Machine-learning estimates, not calculations

compound	symmetry	system	method	remark	result
bixbyite diindium trioxide	Ia-3	pair made of Mg incorporated on the In sublattice and P incorporated on the O sublattice (MgIn–PO)	ML-predicted HSE06	-	binding energy (Fermi energy at the conduction band edge, energy cost of separating the pair) -0.18 eV
4H-carborundum	-	pair made of Au incorporated on the C sublattice and Te incorporated on the Si sublattice (AuC–TeSi)	ML-predicted HSE06	-	binding energy (Fermi energy at the conduction band edge, energy cost of separating the pair) 2.11 eV
alpha-quartz silicon(IV) oxide	-	pair made of Lu incorporated on the Si sublattice and Zn incorporated on the Si sublattice (LuSi–ZnSi)	ML-estimated HSE06	-	binding energy ((Lu$_{\mathrm{Si}}$–Zn$_{\mathrm{Si}}$)$^{3-}$ formed from Lu$_{\mathrm{Si}}^{-}$ + Zn$_{\mathrm{Si}}^{2-}$, energy cost of separating the pair) -1.77 eV
diamond-cubic germanium	Fd-3m	diffusion of the Re$_{\mathrm{Ge}}$-v$_{\mathrm{Ge}}$ complex, charge state -1	ML-predicted r2SCAN	-	migration barrier 1.83 eV
ferroelectric orthorhombic hafnium(IV) oxide	-	pair made of C at an interstitial site and Cu at an interstitial site (C$_{\mathrm{i}}$–Cu$_{\mathrm{i}}$)	ML-HSE06	-	binding energy ((C$_{\mathrm{i}}$–Cu$_{\mathrm{i}}$)$^{5+}$ formed from C$_{\mathrm{i}}^{4+}$ + Cu$_{\mathrm{i}}^{+}$, energy cost of separating the pair) -0.13 eV
corundum aluminum(III) oxide	R-3c	N$_{\mathrm{i}}$ migration, charge state +1	ML-r2SCAN	-	migration barrier 2.58 eV
2H-aluminium nitride	-	pair made of As incorporated on the N sublattice and Sn incorporated on the Al sublattice (AsN–SnAl)	ML-HSE06	shallow levels aren't counted	transition level ε(4+/3+) measured from the VBM 0.04 eV
MgO (magnesium monoxide)	Fm-3m	pair made of Ca incorporated on the Mg sublattice and Ni at an interstitial site (Ca$_{\mathrm{Mg}}$–Ni$_{\mathrm{i}}$)	estimated HSE06	-	binding energy (Fermi energy at the conduction band edge, energy cost of separating the pair) 0.17 eV
tetragonal strontium titanium trioxide	-	pair made of Ga incorporated on the Sr sublattice and Cu at an interstitial site (Ga$_{\mathrm{Sr}}$–Cu$_{\mathrm{i}}$)	surrogate HSE06	shallow levels aren't counted	transition level ε(2+/0) measured from the VBM 3.12 eV
InGaZnO4	P2/m	Sc on Ga's site next to interstitial F, an ordered alloy	ML-estimated HSE06	shallow levels aren't counted	transition level ε(+/0) measured from the VBM 0.36 eV
wurtzite gallium mononitride	-	pair made of Al incorporated on the Ga sublattice and Cl incorporated on the N sublattice (AlGa–ClN)	ML-HSE06	-	binding energy (Fermi energy at the conduction band edge, energy cost of separating the pair) 0.15 eV
beta-gallium sesquioxide	-	pair made of Cu incorporated on the Ga sublattice and Zr incorporated on the Ga sublattice (CuGa–ZrGa)	estimated HSE06	-	binding energy ((Cu$_{\mathrm{Ga}}$–Zr$_{\mathrm{Ga}}$)$^{2+}$ formed from Cu$_{\mathrm{Ga}}^{+}$ + Zr$_{\mathrm{Ga}}^{+}$, energy cost of separating the pair) -0.18 eV
cubic BAs	F-43m	Si on As's site next to W on B's site	ML-estimated HSE06	-	binding energy ((Si$_{\mathrm{As}}$–W$_{\mathrm{B}}$)$^{2+}$ formed from Si$_{\mathrm{As}}^{-}$ + W$_{\mathrm{B}}^{3+}$, energy cost of separating the pair) 1.79 eV
rutile titanium(IV) oxide	P4$_2$/mnm	interstitial vanadium diffusion, charge state +2	estimated r2SCAN	-	migration barrier 1.52 eV
HfZrO4	Pc	Cu on Hf's site next to Lu on Hf's site, an ordered alloy	ML-HSE06	shallow levels aren't counted	transition level ε(+/0) measured from the VBM 0.61 eV
ZB indium monophosphide	-	pair made of Be incorporated on the In sublattice and S incorporated on the P sublattice (BeIn–SP)	ML-HSE06	-	binding energy (Fermi energy at the valence band edge, energy cost of separating the pair) 0.43 eV
C	Fd-3m	Sn on C's site next to interstitial O	surrogate HSE06	-	binding energy ((Sn$_{\mathrm{C}}$–O$_{\mathrm{i}}$)$^{+}$ formed from Sn$_{\mathrm{C}}^{0}$ + O$_{\mathrm{i}}^{0}$ + h⁺, energy cost of separating the pair) 1.04 eV
α-quartz GeO2	P3121	Y on Ge's site next to Zr on Ge's site	ML-predicted HSE06	shallow levels aren't counted	transition level ε(0/−) measured from the VBM 2.12 eV
zinc-blende SiGe	F-43m	interstitial Cu next to interstitial K, an ordered alloy	ML-HSE06	-	binding energy (Fermi energy at the conduction band edge, energy cost of separating the pair) 0.66 eV
zinc-blende cadmium(II) telluride	F-43m	Ru$_{\mathrm{i}}$ migration, charge state +3	ML-r2SCAN	-	migration barrier 0.96 eV
2H-moly disulfide	P6$_3$/mmc	pair made of Al incorporated on the Mo sublattice and Cu at an interstitial site (Al$_{\mathrm{Mo}}$–Cu$_{\mathrm{i}}$)	surrogate HSE06	shallow levels aren't counted	transition level ε(0/−) measured from the VBM 0.06 eV
rutile tin(IV) oxide	P4$_2$/mnm	pair made of Mg incorporated on the Sn sublattice and a missing O atom (MgSn–VO)	ML-estimated HSE06	-	binding energy ((Mg$_{\mathrm{Sn}}$–v$_{\mathrm{O}}$)$^{+}$ formed from Mg$_{\mathrm{Sn}}^{-}$ + v$_{\mathrm{O}}^{2+}$, energy cost of separating the pair) 1.69 eV
rhombohedral lanthanum aluminium oxide	-	pair made of Cd incorporated on the Al sublattice and a La-on-O antisite (CdAl–LaO)	ML-predicted HSE06	shallow levels aren't counted	transition level ε(6+/4+) measured from the VBM 0.21 eV
2H-tungsten(IV) sulfide	-	pair made of F incorporated on the S sublattice and O incorporated on the S sublattice (FS–OS)	ML-predicted HSE06	-	binding energy ((F$_{\mathrm{S}}$–O$_{\mathrm{S}}$)$^{+}$ formed from F$_{\mathrm{S}}^{+}$ + O$_{\mathrm{S}}^{0}$, energy cost of separating the pair) 0.32 eV
hexagonal boron nitride	-	pair made of Be incorporated on the B sublattice and F incorporated on the N sublattice (BeB–FN)	estimated HSE06	-	binding energy ((Be$_{\mathrm{B}}$–F$_{\mathrm{N}}$)$^{0}$ formed from Be$_{\mathrm{B}}^{-}$ + F$_{\mathrm{N}}^{+}$, energy cost of separating the pair) 2.51 eV
cubic gallium monophosphide	-	pair made of Se incorporated on the P sublattice and a Ga interstitial (Se$_{\mathrm{P}}$–Ga$_{\mathrm{i}}$)	estimated HSE06	-	binding energy (Fermi energy at the valence band edge, energy cost of separating the pair) -1.53 eV
HfSiO$_4$ (hafnium(IV) silicate)	I4$_1$/amd	pair made of Cl incorporated on the O sublattice and La incorporated on the Hf sublattice (ClO–LaHf)	ML-estimated HSE06	-	binding energy (Fermi energy at the valence band edge, energy cost of separating the pair) 0.29 eV
Si2N2O	Cmc21	Cl on O's site next to S on N's site	surrogate HSE06	-	binding energy ((Cl$_{\mathrm{O}}$–S$_{\mathrm{N}}$)$^{2-}$ formed from Cl$_{\mathrm{O}}^{-}$ + S$_{\mathrm{N}}^{-}$, energy cost of separating the pair) -0.21 eV
baddeleyite (zirconium(IV) oxide)	-	pair made of As incorporated on the Zr sublattice and Mg incorporated on the Zr sublattice (AsZr–MgZr)	estimated HSE06	shallow levels aren't counted	transition level ε(−/3−) measured from the VBM 3.51 eV
orthorhombic yttrium(III) fluoride	Pnma	Ge$_{\mathrm{i}}$ migration, charge state 0	ML-estimated r2SCAN	-	migration barrier 0.69 eV
CuAu-I ordered InGaAs2	P-4m2	F on As's site next to P on Ga's site, an ordered alloy	ML-predicted HSE06	-	binding energy ((F$_{\mathrm{As}}$–P$_{\mathrm{Ga}}$)$^{2+}$ formed from F$_{\mathrm{As}}^{0}$ + P$_{\mathrm{Ga}}^{2+}$, energy cost of separating the pair) 1.2 eV
diamond cubic elemental silicon	-	pair made of a substitutional N dopant and a substitutional O dopant (NSi–OSi)	ML-predicted HSE06	shallow levels aren't counted	transition level ε(+/0) measured from the VBM 0.93 eV